C<sub>4</sub>H<sub>14</sub>I<sub>6</sub>N<sub>2</sub>Pb (P2<sub>1</sub>/c) | ML-r2SCAN+rVV10 | hole effective mass m<sub>h</sub>*: 0.51 mₑ
Cu<sub>2</sub>O<sub>3</sub> (copper(III) oxide) (Ia-3) | ML-HSE06 hybrid DFT | estimated energy gap: 1.27 eV
Al<sub>13</sub>TiO<sub>7</sub>N<sub>9</sub> (Pm) | ML-HSE06 hybrid DFT | estimated energy gap: 1.44 eV
Cd(0001) on TiO2-ended BaTiO3(001) (cubic perovskite structure) | ML-r2SCAN+rVV10 (remark: this method failed a lab check) | work of interfacial separation per unit area: 0.73 J/m²